Surrogate-model predictions for real and hypothetical materials (not first-principles results)

When a R-3m PtCoO2(01-12)/Fm-3m MnS(100) junction is calculated with ML-r²SCAN+rVV10, the closest atomic contact across the interface is 2.08 Å.